A fitted model's guesses (not simulated directly).

Compound	Symmetry	Theory	Estimated band gap [eV]
CsOF₈Sb	No. 14	ML-r2SCAN+rVV10	3.73
GaSc₃C	No. 63	ML-r2SCAN	0.00
LaCeMo2O8	I-4	ML-r2SCAN+U+rVV10	0.85
Sb₆GaS₂	No. 189	ML-r2SCAN	0.00
ZrMgN₂	No. 141	ML-r2SCAN	0.95
O₃AuAs₄	No. 6	ML-r2SCAN	0.00
BiSc₂Te	No. 187	ML-r2SCAN	0.00
BaSrCuCo	Amm2	ML-r2SCAN	0.00
La₅B₄N₉	No. 57	ML-r2SCAN	1.79
C₁₀H₁₄NO₅P	No. 4	ML-r2SCAN+rVV10	4.13
Hg₃PdMoTa₃C₂	No. 164	ML-r2SCAN	0.00
Pt₈Pd₁₂Bi₃Sn₉Ga₁₂Sr₈	No. 127	ML-r2SCAN	0.00
Ga₇AgMg₂	No. 115	ML-r2SCAN	0.00
Ac₁₅S₈N₃O₄	No. 8	ML-r2SCAN	0.00
Mg2Ge3Al	R-3m	ML-r2SCAN	0.00
NpScCa₂O₆	No. 225	ML-r2SCAN+U	1.49